Approximate values from a learned model for known or invented materials.

formula  symmetry  theory  mass density [g cm⁻³]
Cs2NaSbBr6  Fm-3m  ML-HSEsol  4.22
AgH2AsO4  Pna21  ML-r2SCAN meta-GGA  4.31